Q: What does ML-r²SCAN+rVV10 give for Li₂HfCl₆ (P3̄1m, No. 162) (temperature: 300)?
A: The mean κ_lat at room temperature with no phonon–isotope scattering (r2SCAN phonon BTE) is 1.53 W m⁻¹ K⁻¹.

Task: estimate the ML-r²SCAN+rVV10 result for a stack of two HgCdAsBr monolayers (remark: this method failed a lab check).
Answer: energy per unit area required to separate the layers 0.356 J m⁻²